## La-Rh-Zn compound La$_{5}$RhZn$_{2}$ in Pbam, vacancy-mediated lanthanum self-diffusion, path: the easiest
ML-r2SCAN on a learned potential's paths results
migration barrier: 0.45 eV

## zinc gallium oxide (ZnGaO$_{2}$) in R$\bar{3}$m, interstitial zinc (Zn$_\text{i}$) diffusion, ion charge: 1, path: the easiest
ML-HSE06 on a learned potential's paths results
migration barrier: 0.30 eV

## Fe-Ni-Pd compound Fe$_{2}$Ni$_{5}$Pd$_{5}$ in C2/m, vacancy-mediated nickel self-diffusion, path: the easiest
ML-r2SCAN on a learned potential's paths results
migration barrier: 1.09 eV

## Sr-Rh compound Sr$_{2}$Rh in Fm$\bar{3}$m, interstitial strontium (Sr$_\text{i}$) diffusion, path: the easiest
ML-r2SCAN on a learned potential's paths results
migration barrier: 0.25 eV

## cobalt titanium tungsten nitride (CoTi$_{2}$WN$_{5}$) in P3m1, vacancy-mediated nitrogen self-diffusion, path: the easiest
ML-r2SCAN on a learned potential's paths results
migration barrier: 1.55 eV

## zinc phosphide (ZnP) in C2/m, interstitial phosphorus (P$_\text{i}$) diffusion, path: the easiest
ML-r2SCAN+rVV10 on a learned potential's paths results
migration barrier: 0.68 eV

## Ti-Ni-Zn compound Ti$_{3}$NiZn$_{2}$ in P4mm, vacancy-mediated nickel self-diffusion, path: the easiest
ML-r2SCAN on a learned potential's paths results
migration barrier: 1.18 eV

## CaMnO$_{4}$Se in P1, interstitial manganese (Mn$_\text{i}$) diffusion, ion charge: 3, path: the easiest
ML-r2SCAN+U on a learned potential's paths results
migration barrier: 1.09 eV

## SrPo$_{4}$Te$_{3}$ in Pm$\bar{3}$m, interstitial tellurium (Te$_\text{i}$) diffusion, path: the easiest
ML-r2SCAN on a learned potential's paths results
migration barrier: 0.14 eV

## barium copper oxide (Ba$_{5}$CuO$_{6}$) in C2/m, vacancy-mediated barium self-diffusion, ion charge: 2, path: the easiest
ML-HSE06 on a learned potential's paths results
migration barrier: 1.08 eV

## wurtzite-derived CdGeN$_{2}$, vacancy-mediated cadmium self-diffusion, ion charge: 2, path: the easiest
ML-HSE06 on a learned potential's paths results
migration barrier: 0.93 eV

## Y$_{2}$AsS in P6$_{3}$/mmc, interstitial sulfur (S$_\text{i}$) diffusion, path: the easiest
ML-r2SCAN on a learned potential's paths results
migration barrier: 1.13 eV

## zinc chromium oxide (ZnCr$_{2}$O$_{4}$) in Fd$\bar{3}$m, interstitial zinc (Zn$_\text{i}$) diffusion, ion charge: 2, path: the easiest
ML-r2SCAN on a learned potential's paths results
migration barrier: 0.31 eV

## scandium indium telluride (ScInTe$_{3}$) in C2/m, interstitial indium (In$_\text{i}$) diffusion, ion charge: 2, path: the easiest
ML-r2SCAN on a learned potential's paths results
migration barrier: 0.66 eV

## Be$_{2}$GeS$_{4}$ in I$\bar{4}$, vacancy-mediated beryllium self-diffusion, ion charge: 2, path: the easiest
ML-r2SCAN on a learned potential's paths results
migration barrier: 1.52 eV

## rhodium scandium oxide (Rh$_{3}$ScO$_{6}$) in Ia$\bar{3}$, interstitial rhodium (Rh$_\text{i}$) diffusion, ion charge: 3, path: the easiest
ML-r2SCAN on a learned potential's paths results
migration barrier: 0.97 eV

## C$_{10}$H$_{12}$O$_{4}$ in P$\bar{1}$, interstitial carbon (C$_\text{i}$) diffusion, ion charge: 2, path: the easiest
ML-r2SCAN on a learned potential's paths results
migration barrier: 0.76 eV

## ZnMn2O3 in C2/m, Zn migration by the interstitial mechanism, charge: 2, path: the easiest
ML-r2SCAN on a learned potential's paths results
migration barrier: 0.39 eV

## Pt35SnS36 in Pmm2, Sn migration by the vacancy mechanism, charge: 1, path: the easiest
ML-r2SCAN on a learned potential's paths results
migration barrier: 2.52 eV

## SnZn$_{2}$SiN$_{4}$ in I$\bar{4}$, vacancy-mediated zinc self-diffusion, ion charge: 2, path: the easiest
ML-r2SCAN on a learned potential's paths results
migration barrier: 1.72 eV

## zinc cobalt oxide (Zn$_{3}$CoO$_{4}$) in Fm$\bar{3}$m, interstitial zinc (Zn$_\text{i}$) diffusion, ion charge: 2, path: the easiest
ML-HSE06 on a learned potential's paths results
migration barrier: 0.37 eV

## ordered Cd$_{0.2}$Mg$_{0.8}$Se in R3m, interstitial magnesium (Mg$_\text{i}$) diffusion, ion charge: 2, path: the easiest
ML-r2SCAN on a learned potential's paths results
migration barrier: 0.84 eV

## Ba$_{2}$SbTeRu$_{2}$O in P1, vacancy-mediated barium self-diffusion, ion charge: 2, path: the easiest
ML-r2SCAN+rVV10 on a learned potential's paths results
migration barrier: 1.24 eV

## LaGeSbO$_{6}$ in P312, vacancy-mediated oxygen self-diffusion, ion charge: -2, path: the easiest
ML-HSE06 on a learned potential's paths results
migration barrier: 0.93 eV